Compound, Space group, Method, Hole polaron effective mass [m0]
Sn2BaS5, Pnma, ML-r²SCAN, 2.53